Machine-learning estimates, not calculations

Q: What does ML-predicted r²SCAN+rVV10 give for TiGe₂(111) on top of Sr₂Si(100) (remark: this method failed a lab check: work of separation)?
A: The work of interfacial separation is 1.4 J m⁻².

Task: estimate the ML-predicted r²SCAN+rVV10 result for MgRh₂O₄(111) on top of Na₂PtO₂(011).
Answer: work of interfacial separation 2.04 J m⁻²

Task: estimate the ML-predicted r²SCAN+rVV10 result for Ru₂B₃(101̄1) on top of GaSb(100) (remark: this method failed a lab check: work of separation).
Answer: work of interfacial separation 2.13 J m⁻²

Task: estimate the ML-predicted r²SCAN+rVV10 result for P63/mmc Re(10-11) on Fm-3m RbF(100) (remark: this method failed a lab check: work of separation).
Answer: work of interfacial separation 0.53 J m⁻²

Q: What does ML-predicted r²SCAN+rVV10 give for TbMg(110) on top of Ca₃GeO(121) (remark: this method failed a lab check: work of separation)?
A: The work of interfacial separation is 1.04 J m⁻².

Task: estimate the ML-predicted r²SCAN+rVV10 result for Pd₄Se(100) on top of IrO₂(101).
Answer: work of interfacial separation 2.17 J m⁻²

Q: What does ML-predicted r²SCAN+rVV10 give for NdPt₂(100) on top of LaZn₅(101̄0)?
A: The work of interfacial separation is 3.14 J m⁻².

Q: What does ML-predicted r²SCAN+rVV10 give for Ti₃AlC(100) on top of Co₂FeAl(110)?
A: The work of interfacial separation is 3.86 J m⁻².

Q: What does ML-predicted r²SCAN+rVV10 give for VIr₃(110) on top of YAlO₃(100) (remark: this method failed a lab check: work of separation)?
A: The work of interfacial separation is 2.71 J m⁻².

Q: What does ML-predicted r²SCAN+rVV10 give for WN(101̄2) on top of Ca₂ZnN₂(001) (remark: this method failed a lab check: work of separation)?
A: The work of interfacial separation is 2.84 J m⁻².

Task: estimate the ML-predicted r²SCAN+rVV10 result for LaRu₂(110) on top of ZrMo₂(110).
Answer: work of interfacial separation 5.39 J m⁻²

Task: estimate the ML-predicted r²SCAN+rVV10 result for Fm-3m Cu(100) on Pmmn Ag3Sn(001).
Answer: work of interfacial separation 2.43 J m⁻²

Task: estimate the ML-predicted r²SCAN+rVV10 result for AgLaOS(001) on top of Ba₃As₂O₈(0001).
Answer: work of interfacial separation 0.77 J m⁻²

Q: What does ML-predicted r²SCAN+rVV10 give for Zn(0001) on top of ScBO₃(101̄4) (remark: this method failed a lab check: work of separation)?
A: The work of interfacial separation is 0.55 J m⁻².

Task: estimate the ML-predicted r²SCAN+rVV10 result for Ti₂InN(0001) on top of K₂Te(111) (remark: this method failed a lab check: work of separation).
Answer: work of interfacial separation 0.67 J m⁻²

Q: What does ML-predicted r²SCAN+rVV10 give for RuSb₂(110) on top of Ca₂Ge(001)?
A: The work of interfacial separation is 1.34 J m⁻².